README: all listed values are machine-learned estimates of what the stated method would give and should not be cited as calculations or measurements. Some random noise has been added.

Within the ML-predicted DFT-r2SCAN approximation, the segregation energy (energy change on moving the dopant from inside the semiconductor to its most stable interface site) for a substitutional Te atom at the interface of SiGe(100) with an overlayer of Li (remark: an idealized interface) takes the value -2.6 eV.
ML-predicted DFT-HSE06 | the Al interstitial attached to a cluster of two C substituted next to a vacancy in diamond cubic Si (Fd-3m) | sequential binding energy (energy with which the preformed neutral cluster holds one further neutral interstitial) | 6.85 eV
Modelling Tl(0001)/β-gallia-structured Ga2O3(100) with an amount of C equivalent to 1/4 ML between film and substrate (remark: not checked against measurements) with ML-predicted DFT-r2SCAN, one finds that the film-substrate work of separation (including relaxation, with the impurity remaining on the surface where it is more stable) is 0.2 J/m2.
What does ML-predicted DFT-r2SCAN give for the dopant segregation energy (positive if the dopant prefers the semiconductor interior to every interface site) of the Zn-on-Si substitution at the plane of contact between Hf5Ge3 (Mn5Si3 type) and SiGe(100) (remark: an idealized interface)? about -1.78 eV.
With exchange and correlation described by ML-predicted DFT-HSE06, the binding energy (positive if they attract) (between neutral defects) for a Cl–Au defect pair (Cl_Si–Au_Si) in elemental silicon-I is about 2.5 eV.
In ML-predicted DFT-HSE06, the pairing energy for neutral defects (isolated defects minus complex) associated with Ag$_{\mathrm{i}}$-Zr$_{\mathrm{i}}$ in α-germanium is 1.3 eV.
Turning to Cu(111) on baddeleyite-structured HfO2(-111) with 10.3 atoms of Mg per square nanometre between them (remark: not checked against measurements), the ML-predicted DFT-r2SCAN relaxed interfacial work of separation amounts to 1.2 J/m2.
The ML-predicted DFT-HSE06 association energy for neutral pair from neutral constituents (isolated defects minus complex) for a Sr–S defect pair (Sr$_{\mathrm{Ti}}$–S$_{\mathrm{i}}$) in rutile TiO$_2$ (No. 136) is 2.42 eV.
For the binding energy (positive if they attract) (between neutral defects) for a vacancy of B next to interstitial N in BN (F-43m), the ML-predicted DFT-HSE06 value is about 6.6 eV.
As for an overlayer of Fe(110) on NaCl(110) with 7.6e14 F atoms per square centimetre at the buried interface (remark: this method failed a lab check: a work of adhesion's change between two substrates), the impurity-modified work of separation with ML-predicted r2SCAN+rVV10 comes out at 0.8 J/m2.
The ML-predicted DFT-r2SCAN prediction for the segregation energy per dopant atom of one Ag atom in an interstitial position at the junction of ScSb (relaxed from COD 1527139) and Si(100) (remark: an idealized interface) is about -2.56 eV.
Q: What is the ML-predicted DFT-r2SCAN dopant segregation energy (positive if the dopant prefers the semiconductor interior to every interface site) for the In_Si substitutional defect where a-Nb2O5 meets Si(100) (remark: an idealized interface; a learned potential made the glass)? A: -0.3 eV.
The E_bind for neutral pair from neutral constituents (positive = bound) that ML-predicted DFT-HSE06 assigns to a pair made of titanium at an interstitial site and aluminum at an interstitial site in C (Fd-3m) is 5.29 eV.
Within the ML-predicted DFT-HSE06 approximation, the incremental interstitial binding energy for a single Ni interstitial attached to the dopant-decorated vacancy CV in Si-I (remark: all defects neutral) takes the value 3.6 eV.
The ML-predicted r2SCAN+rVV10 impurity-modified work of separation for Sn(100) on VC(110) with Mg at 0.94 monolayer coverage between them (remark: this method has passed no lab check, and failed one on pairs that react) is about 1.7 J/m2.
Applied to the S_Si substitutional defect at the interface between Ti3Cu4 (relaxed from COD 1525233) and Si(110) (remark: an idealized interface), ML-predicted DFT-r2SCAN gives the energy of segregation (dopant at the optimal interface site minus dopant in the semiconductor) as -3.2 eV.
Modelling CuAu(101) on Ti-terminated TiB2(0001) with 1.3e15 atoms/cm² of O where the two meet (remark: not checked against measurements) with ML-predicted DFT-r2SCAN, one finds that the work of separation (relaxed separated slabs minus the joined interface, per unit area, with the impurity on its preferred side) is 0.49 J/m2.
